Estimates for ideal, clean interfaces

Compound	Functional	Work of separation [J/m²]
Cmcm Pd₃Te₂(010)/P-6m2 NbN(10-10) interface	estimated r²SCAN+rVV10	1.29
Pnma SrNbO₃(010)/P-6m2 MoP(10-10) interface	estimated r²SCAN+rVV10	2.02